Estimates from a network trained on simulations.

When amorphous Zn81Ga15Y4 oxide is calculated with ML-r2SCAN+rVV10 (remark: a learned potential made the glass), the Young's modulus E is 91 GPa.